Estimates from a network trained on simulations for materials that may not exist:

We ran ML-r2SCAN+rVV10 on the Ti-terminated aluminium diboride-type TiB₂(0001)/In(101) interface (remark: this method failed a lab check) and found that its work of separation is 3.25 J m⁻².
We ran ML-r2SCAN+rVV10 on K₃Rb₉Ge₂As₄Ru₁₈S₂₅ (P1, #1) and found that its effective hole mass is 4.9 m_e.
We ran ML-hybrid DFT (HSE06) on Ga₁₀Cu₅Ir₆ (P6/mmm, #191) and found that its predicted E_gap is 0.00 eV.
When Hf₇Zr₂₄ScZn₁₆ (Pnna, #52) is calculated with ML-DFT (r2SCAN), the predicted E_gap is 0.00 eV.
We ran ML-HSE06+SOC on the interface of GaAs with AlAs₁₋ₓSbₓ (x = 0.3125) on a (001) In₀.₃₇₅Al₀.₆₂₅As substrate (remark: this method failed a lab check) and found that its ΔEv (GaAs relative to AlAs₀.₆₈₇₅Sb₀.₃₁₂₅) is 0.27 eV.
We ran ML-DFT (r2SCAN) on Y₆PdSe₅ (C2/m, #12) and found that its plasma frequency ωp is 1.71 eV.
When PuCoC2 (Amm2) is calculated with ML-DFT (r2SCAN), the plasma frequency ωp is 1.09 eV.
When a BaGeF₆(101̄0)/Mg₂SiO₄(010) junction, coincidence cell 2 is calculated with ML-r2SCAN+rVV10 (remark: this method failed a lab check), the work of separation is 1.03 J m⁻².
We ran ML-r2SCAN with HSE06 band edges on interstitial Te in TeS2O8 (C2/c) (remark: further charges may be stable) and found that its acceptor ionization energy (-1/0) is 3.21 eV.
We ran ML-r2SCAN+U on LaY15O24 (C2) and found that its predicted E_gap is 4.49 eV.
We ran ML-HSE06+SOC on the interface of Si₁₋ₓGeₓ (x = 0.1875) with Si₁₋ₓGeₓ (x = 0.21875) on a (001) Si₀.₅Ge₀.₅ substrate (remark: this method failed a lab check) and found that its ΔEv (Si₀.₈₁₂₅Ge₀.₁₈₇₅ relative to Si₀.₇₈₁₂₅Ge₀.₂₁₈₇₅) is -0.01 eV.
When antisite scandium on the yttrium sublattice in YScTe₃Se (P1̄, #2) (under the most favorable growth conditions for the defect) is calculated with ML-r2SCAN with HSE06 band edges (remark: further charges may be stable), the ΔHf (EF = E_VBM + Eg/2) is 0.19 eV.